At the ML-r2SCAN level, SrSc₂TiS₆ (#63) shows a high-frequency dielectric constant ε∞ (r2SCAN) of 7.27.

According to ML-r²SCAN+U and HSE06, GaAlF6 (Fm-3m) has an optical dielectric constant of 1.94.

According to ML-r2SCAN, CsBa₃Ti₂Nb₃O₁₅ (#2) has a high-frequency dielectric constant ε∞ (r2SCAN) of 4.48.

At the ML-r²SCAN and r²SCAN+rVV10 level, CaSe (#225) shows an optical dielectric constant of 5.09.